Surrogate-model predictions

[ML-predicted HSE06] m-HfO2, K–N defect pair (K_i–N_i): E_b ((K_i–N_i)^{2-} formed from K_i^{+} + N_i^{3-}, energy released on pairing) = 1.22 eV
[ML-predicted HSE06] 4H-SiC, Ag–Ti defect pair (AgC–TiSi): E_b (E_F at midgap, energy released on pairing) = 1.24 eV
[ML-predicted HSE06] theta-Al2O3 in C2/m, Y on Al's site next to a vacancy of O: E_b ((Y_Al–V_O)^{2+} formed from Y_Al^{0} + V_O^{2+}, energy released on pairing) = 0.77 eV
[ML-HSE06] diamond cubic Si in Fd-3m, Ga on Si's site next to interstitial N: E_b (neutral pair from neutral constituents, energy released on pairing) = 1.43 eV
[ML-estimated HSE06] monoclinic ZrO2, K–Cr defect pair (K_Zr–Cr_i): E_b (neutral pair from neutral constituents, energy released on pairing) = 6.58 eV
[ML-predicted HSE06] quartz (SiO2) in P3221, Fe–Sc defect pair (FeSi–ScSi): E_b ((Fe_Si–Sc_Si)^{+} formed from Fe_Si^{+} + Sc_Si^{0}, energy released on pairing) = 0.8 eV
[surrogate HSE06] wurtzite GaN, O–O defect pair (O_N–O_i): E_b ((O_N–O_i)^{-} formed from O_N^{+} + O_i^{2-}, energy released on pairing) = 2.2 eV